Output of a DFT surrogate for real and hypothetical materials (not first-principles results).

Calculations on Rh$_2$P (100) deposited on δ-NbN (100) with ML-r2SCAN+rVV10 (remark: this method failed a lab check) yield a work of separation of 3.6 J/m2.